Surrogate-model predictions

Sr2SnS4 (100) (Ama2)/ZrO2 (110) (Pca21) interface
functional: ML-predicted r²SCAN+rVV10
work of separation (WoS): 1.02 J m-2

ZrMo2 (111) (Fd-3m)/Na2Se (111) (Fm-3m) interface
functional: ML-predicted r²SCAN+rVV10
remark: this method failed a lab check: work of separation
work of separation (WoS): 1.13 J m-2

Pm-3m TiRu(100) on P63/mmc Ti2GaN(10-10)
functional: ML-predicted r²SCAN+rVV10
work of separation (WoS): 2.64 J m-2

In2Ge2O7 (110) (C2/m)/YTaO4 (010) (P2/c) interface
functional: ML-predicted r²SCAN+rVV10
work of separation (WoS): 2.29 J m-2

Fd-3m YIr2(111) on F-43m ZnS(110)
functional: ML-predicted r²SCAN+rVV10
remark: this method failed a lab check: work of separation
work of separation (WoS): 1.98 J m-2

P-6m2 NbN(10-10) on Pa-3 ZnSe2(100)
functional: ML-predicted r²SCAN+rVV10
remark: this method failed a lab check: work of separation
work of separation (WoS): 0.37 J m-2

SrSn (111) (Cmcm)/Hf2Ge (101) (I4/mcm) interface
functional: ML-predicted r²SCAN+rVV10
work of separation (WoS): 1.59 J m-2

HfB2 (10-11) (P6/mmm)/MgB4 (100) (Pnma) interface
functional: ML-predicted r²SCAN+rVV10
remark: this method failed a lab check: work of separation
work of separation (WoS): 2.29 J m-2

Ta2Ni (211) (I4/mcm)/KSmS2 (10-14) (R-3m) interface
functional: ML-predicted r²SCAN+rVV10
remark: this method failed a lab check: work of separation
work of separation (WoS): 1.78 J m-2

WC (11-20) (P-6m2)/PdGa (110) (P213) interface
functional: ML-predicted r²SCAN+rVV10
work of separation (WoS): 3.5 J m-2

Nb3Sn (110) (Pm-3n)/Ca4P2O (001) (I4/mmm) interface
functional: ML-predicted r²SCAN+rVV10
remark: this method failed a lab check: work of separation
work of separation (WoS): 2.09 J m-2

Fm-3m Ni(111) on P63mc ZnO(10-10)
functional: ML-predicted r²SCAN+rVV10
remark: this method failed a lab check: work of separation
work of separation (WoS): 1.8 J m-2

YP (100) (Fm-3m)/La2O2S (01-11) (P-3m1) interface
functional: ML-predicted r²SCAN+rVV10
remark: this method failed a lab check: work of separation
work of separation (WoS): 1.19 J m-2

Sr (0001) (P63/mmc)/Bi2O2Te (101) (I4/mmm) interface
functional: ML-predicted r²SCAN+rVV10
remark: this method failed a lab check: work of separation
work of separation (WoS): 1.82 J m-2

PaIr3 (100) (Pm-3m)/LaGa2 (10-12) (P6/mmm) interface
functional: ML-predicted r²SCAN+rVV10
work of separation (WoS): 3.76 J m-2

Fm-3m Al(110) on Fm-3m Ir(111)
functional: ML-predicted r²SCAN+rVV10
work of separation (WoS): 4.57 J m-2